# Machine-learning estimates for real and hypothetical materials (not calculations)

compound, space group, system, functional, remark, result
melt-quenched amorphous Ga9As30Se35S26 (at.%), -, -, ML-r2SCAN+D3, a learned potential made the glass, E_form -0.15 eV per atom
cubic Si4C3, #199, antisite C on the Si sublattice (C_Si), ML-DD-RSH-CAM, further charges may be stable, trap level E_t − E_v (0/-1) 1.88 eV
monoclinic NiCuCa14O16, #3, "Ca vacancy diffusion, ion charge: 2, path: the easiest", ML-r2SCAN+U on a learned potential's paths, -, migration barrier E_m 1.29 eV
Tl(0001)/RuO2(110) (rutile type) interface, -, -, ML-r2SCAN+rVV10, this method failed a lab check, W_sep 1.50 J/m^2